Estimates, from a fitted model

Columns: ML-estimated Debye temperature θ_D [kelvin]; ML-estimated formation enthalpy [eV/atom]; ML-estimated shear modulus [GPa]
cubic intermetallic LuMgPt4 (space group F-43m) = 250, -0.87, 74
strontium tantalum zinc oxide (Sr3Ta2ZnO9) = 364, -3.14, 64
cobalt arsenide (Co11As8) = 354, -0.25, 66
Pb0.2Sn0.8Se0.27Te0.73 = 193, -0.35, 22.1
Sr8Ga13.77Ge28.23Si4 = 271, -0.29, 30.4
intermetallic Sc3Bi4Cu3 = 252, -0.49, 41.7
CeCu3Si = 300, -0.41, 48.4
KMo2Se6 = 156, -0.61, 10.0
copper iridium gold sulfide (CuIr2Au3.78S0.22) = 196, 0.09, 46.8
SrSi3 = 414, -0.29, 39.8
CPt6W6 = 326, -0.21, 134
niobium molybdenum boride (Nb0.55Mo0.45B2) = 805, -0.59, 209
Fe4Sb10.65Sn1.35 = 292, -0.08, 56
intermetallic AlCu0.55Ni0.45 = 458, -0.43, 69
Rh33Co17Fe17Al8Cu8Cr17 = 401, -0.22, 86
NbCu2Ge2 = 334, -0.26, 62
PCu2C (space group Fm-3m) = 295, 0.22, 34.9
intermetallic Ti3Al0.36Ga0.64 = 452, -0.31, 58
SrLaPO = 302, -2.48, 37.5
erbium iron germanide (ErFeGe) = 302, -0.61, 53
intermetallic Zn10.03Ni2.272Ir0.568 = 353, -0.22, 52
Sr2CuTe0.63W0.37O6 = 398, -2.29, 57
gadolinium chromium nitride (Gd3Cr2N5) = 488, -1.37, 113
Ba3Al2Ge3O12 = 416, -2.87, 47.5